ML estimates for materials that may not exist (not calculations):

ML-r²SCAN run on Ba4Nb2O9 (Cc) finished: formation energy = -3.14 eV atom⁻¹
ML-r²SCAN run on Rh5NpO6 (C2/m) finished: formation energy = -1.26 eV atom⁻¹
ML-r²SCAN run on CoOs2Ir (I4/mmm) finished: formation energy = 0.12 eV atom⁻¹
ML-r²SCAN run on VFe2Ga3 (P4/mmm) finished: formation energy = -0.11 eV atom⁻¹
ML-r²SCAN run on CsNa8Br (Amm2) finished: formation energy = -0.33 eV atom⁻¹
ML-r²SCAN run on LaY2P4Pd4 (P2/m) finished: formation energy = -1.24 eV atom⁻¹
ML-r2SCAN+rVV10 run on La5Bi3Br (P2/m) finished: formation energy = -1.25 eV atom⁻¹
ML-r²SCAN run on Nb6Co2Ge3B (P1) finished: formation energy = -0.46 eV atom⁻¹